Estimates, from a fitted model

Table. ML-estimated band gap [eV].
RbTb9(Cd2Se9)2 is 1.9
Ti0.87Zr0.13O2 is 3.2
GeSbO2Cl [I4/mmm, #139] is 3.2
Ga1.7Cu0.31Se2.69 is 1.8
Al(InS2)3 is 2.5
AlGaS3 is 3.4
B0.2C0.8 is 2.8
Mg1.94Zn0.06GeSe4 is 2.0
Br3CsGe0.2Sn0.8 is 1.9
Cd4Ag2Se4S is 1.3
Rb2SeO3.4S0.6 is 4.5
SmYO3 is 5.4
EuMo2BiO9 [Pnma, #62] is 3.1
Si2Ag10S9 is 2.1
Cd0.57Ca0.43O is 3.3
KLaGeSe4 is 2.5
Al1.03In0.97Se3 is 2.4
BaBiCuTe3 is 0.59
Ag2.91Ti0.09AsS3 is 2.0
TlEuGeTe4 is 1.0
Rb2GeSiS4 is 3.1
Cd2TeO3 is 2.6
K4Rb0.01Li0.99IO6 is 3.4
Ag2O0.02Te0.98 is 0.11
RbDyZnTe3 [Cmcm, #63] is 1.7
BAs2C4S3 [P2_1/c, #14] is 2.7
KInSi2S6 is 3.1
La5Cu6O4Se7 is 2.1
Sn0.43TeAs0.57 is 0.50
COSI2 is 2.4
Al1.42Ga0.58Mo3O12 [Pbcn] is 3.9
Na2Gd2Sb2Se9 [C2/m, #12] is 1.2